# Learned estimates of DFT results for possibly hypothetical materials (not simulated directly)

| Crystal | Space group | Method | Electron mass (along c) [m_e] |
|---|---|---|---|
| cesium lead zinc fluoride Cs$_4$PbZn$_3$F$_{12}$ | C2/m, no. 12 | ML-DFT (r2SCAN) | 0.90 |